# Machine-learning estimates for possibly hypothetical materials

monoclinic ZrO2 (111) on rock-salt NiO (100) | ML-r2SCAN+rVV10 | shortest distance across 2.0 Å
PrIrSi3 in I4mm | ML-r2SCAN (remark: probably metallic, and in good metals electrons carry most of the heat) | minimum lattice thermal conductivity 0.9 W/(m K)
Ru3H7OCaBr3 in Cc | ML-r2SCAN+rVV10 shifted to the HSE06 gap | birefringence at long wavelengths 0.3
SrTi(PO4)2 in C2/m | ML-r2SCAN+SOC | valence spin splitting coefficient α 0.000 eV Å